Machine-learning estimates, not calculations

| compound | space group | system | functional | remark | result |
|---|---|---|---|---|---|
| 3C-SiC | F-43m | S-N pair (S<sub>Si</sub>–N<sub>i</sub>) | ML-HSE06 hybrid DFT | shallow levels aren't counted | transition level ε(0/+1) measured from the VBM 2.16 eV |
| m-ZrO<sub>2</sub> | - | Ca-Hf pair (Ca<sub>Zr</sub>–Hf<sub>Zr</sub>) | ML-estimated HSE06 hybrid DFT | shallow levels aren't counted | transition level ε(−2/0) measured from the VBM 1.26 eV |